Estimates for ideal, clean interfaces

| formula | theory | remark | result |
|---|---|---|---|
| orthorhombic palladium monogermanide (011) deposited on hexagonal magnesium diboride (10-11) | surrogate r²SCAN+rVV10 | - | interface separation energy 2 J/m2 |
| cubic MgPd (111) deposited on tetragonal digallium pentatelluride (101) | surrogate r²SCAN+rVV10 | this method failed a lab check: work of separation | interface separation energy 1.8 J/m2 |
| cubic Pd13Te3 (100) deposited on hexagonal tungsten mononitride (10-10) | surrogate r²SCAN+rVV10 | - | interface separation energy 1.8 J/m2 |
| orthorhombic Hf3AlN (001) deposited on β-DyH2 (111) | surrogate r²SCAN+rVV10 | - | interface separation energy 1.84 J/m2 |
| P6222 TaGe2(10-10) on Fm-3m Ag(100) | surrogate r²SCAN+rVV10 | - | interface separation energy 2.02 J/m2 |
| iridium (001)/Al-terminated aluminum diboride (0001) | surrogate r²SCAN+rVV10 | this method has passed no lab check, and failed one on pairs that react | work of interfacial separation per unit area 6.18 J/m2 |
| cobalt aluminide (110)/molybdenum trioxide (100) | surrogate r²SCAN+rVV10 | this method failed a lab check: a work of adhesion's change between two substrates | work of interfacial separation per unit area 1.54 J/m2 |
| Pm-3m YPt3(111) on R-3m Ba3Nb2O8(0001) | surrogate r²SCAN+rVV10 | this method failed a lab check: work of separation | interface separation energy 1.26 J/m2 |
| tetragonal TaRu (111) deposited on orthorhombic Pt3Ge2 (100) | surrogate r²SCAN+rVV10 | - | interface separation energy 4.36 J/m2 |
| antimony (0001)/titanium monosilicide (001) | surrogate r²SCAN+rVV10 | this method has passed no lab check, and failed one on pairs that react | work of interfacial separation per unit area 1.02 J/m2 |
| orthorhombic bismuth sulfide (100) deposited on cubic rubidium chloride (110) | surrogate r²SCAN+rVV10 | - | interface separation energy 0.25 J/m2 |
| cubic iron (110) deposited on tetragonal Zr2Ni (211) | surrogate r²SCAN+rVV10 | - | interface separation energy 4.43 J/m2 |